ML-r2SCAN gives the (130) face of YMnAl<sub>2</sub> (#63) a work function φ of 3.78 eV.

ML-r2SCAN gives Ta-Mg-Zr metallic glass (38 at.% Mg and 17 at.% Zr, balance Ta, mass density 2.972 g cm⁻³) (remark: a learned potential made the glass) a static relative permittivity ε<sub>r</sub> of 17.6.

ML-r2SCAN+U gives CaSc2Mn2NiO12 (C2/m) (remark: without LO-TO splitting) a highest Γ-point phonon frequency of 768 cm^-1.

ML-r2SCAN gives MnFeIn2O6 (R3m) an E<sub>f</sub> of -1.83 eV/atom.

ML-r2SCAN+D3 gives a-Se-Ge-Te-As (31 at.% Ge, 10 at.% Te and 9 at.% As, balance Se) (remark: a learned potential made the glass) a formation energy of -0.10 eV/atom.

ML-r2SCAN+rVV10 gives the (20-3) face of Ba<sub>9</sub>Zn<sub>2</sub>Ge<sub>3</sub>I<sub>7</sub>Cl<sub>3</sub> (#12) an IP of 3.19 eV.

ML-r2SCANh gives Sr4Ca11ZnO16 (I4/mmm) an estimated E<sub>gap</sub> of 4.74 eV.

ML-r2SCAN predicts that Fe<sub>3</sub>RuRh<sub>2</sub> (#65) has a plasma frequency of 4.11 eV.